Formula	Symmetry	System	Theory	Result
AlBaRu3Si3	P4/nmm	-	ML-DFT-r2SCAN	magnetisation 0.029 T
tetragonal TiRuO4	I41md, #109	-	ML-DFT-r2SCAN	largest atomic moment 1.06 μB
cubic Li2CaSi	P-43m, #215	300 K	ML-DFT-r2SCAN	isochoric heat capacity 1.93 MJ/(m³ K)
W2C(111)/GeS(100)	-	-	ML-r2SCAN+rVV10	interface dipole 0.18 eV
K2Zn(NH2)4	P21/c	-	ML-r2SCAN shifted to the HSE06 gap	efficiency of an ideal solar cell 0.5 μm thick by direct absorption 0.5 %
Y8Ge3PSb4	R-3m	-	ML-r2SCAN+rVV10	interband ε2 (1 eV) 15.3
NiIrPO6	P4mm	-	ML-r2SCAN+U	Young's modulus 284 GPa
In0.0625Ga0.9375As/In0.125Al0.8125Ga0.0625As0.625P0.25Sb0.125 heterostructure, pseudomorphic on GaP(110)	-	-	ML-HSE06 + SOC	estimated second layer's gap 1.03 eV
orthorhombic PbTeF6	Fdd2, #43	-	ML-DFT-r2SCAN	vibrational free energy (100 K) 37.1 meV/atom
hexagonal Tl3Cr2I9	P63/mmc, #194	-	ML-r2SCAN+U+rVV10	distance to the next valence band of its spin 0.005 eV
monoclinic Y2GaAsO7	P21, #4	-	ML-DFT-r2SCAN	electron density of states mass 0.50 m_e
hexagonal Y15Ga2Ni28Ge21Rh7	P-6m2, #187	-	ML-DFT-r2SCAN	unscreened plasma energy of free electrons 3.01 eV